Estimates from a network trained on simulations for possibly hypothetical materials (not calculations).

crystal, symmetry, system, method, result
tetragonal ZrOSe, P4/nmm, at T = 300 K, ML-DFT-r2SCAN, four-phonon percentage of the total scattering rate of heat-carrying phonons 4.2
orthorhombic MgSb (010), Pbca, from the bulk band edges, ML-DFT-HSE06, E_vac − E_CBM 3.5 eV
monoclinic Mn2Ru8Ir, C2/m, -, ML-DFT-r2SCAN, avg. Im ε_inter for λ from 800 to 2500 nm 93
tetragonal Ti4ZnAu, P4/mmm, -, ML-DFT-r2SCAN, optical reflectivity R at 550 nm 60 %
Tl6UO12, R-3, -, ML-r2SCAN shifted to the HSE06 gap, photon energy at which the direct absorption coefficient reaches 10 μm⁻¹ 2.9 eV
tetragonal Mg2Pd4AgSn3, P-4m2, -, ML-DFT-r2SCAN, spectral width of the indefinite-permittivity range 0.00 eV
monoclinic LuMn4I4O2F7, C2, -, ML-r2SCAN+U shifted to the HSE06 gap, "linear absorption coefficient (direct transitions, 589 nm) 12 per μm"
C2H5N11O2, P-1, -, ML-r2SCAN+rVV10 shifted to the HSE06 gap, long-wavelength birefringence 0.4